ML estimates for materials that may not exist:

[ML-r²SCAN] IrNi3La3 in Cmcm, no. 63: lowest plasmon = 12 eV
[ML-r²SCAN] W2Rh12Sn7HfSr2 in P3m1, no. 156: lowest plasmon = 14 eV
[ML-r²SCAN] Nb2Se in C2/m, no. 12: lowest plasmon = 21 eV
[ML-r²SCAN] Bi2Ti7 in P-62m, no. 189: lowest plasmon = 17 eV
[ML-r²SCAN] AlPt4Ni2Y in R-3m, no. 166: lowest plasmon = 15 eV
[ML-r²SCAN] PtNb4Ti4 in Fmmm, no. 69: lowest plasmon = 12 eV
[ML-r²SCAN] NbIn3Cu2La2 in Cm, no. 8: lowest plasmon = 13 eV
[ML-r²SCAN] Lu2Ru3Sc in P6/mmm, no. 191: lowest plasmon = 11 eV